1. Cs2CdI4 (space group P21/m), (10-1) surface, from the bulk band edges: ML-r²SCAN+rVV10 ionisation energy 5.5 eV
2. K2BaPuO6 (space group Fm-3m): ML-r2SCAN predicted bandgap energy 0.8 eV
3. (511)-oriented VCo3Be2 surface (space group No. 65): ML-r2SCAN E_ads of CO (r2SCAN) -2.4 eV
4. Fm-3m ScSe(100) on I41/amd TiO2(112): ML-r²SCAN+rVV10 with HSE06 band edges (remark: this method failed a lab check) n-type Schottky barrier 0.2 eV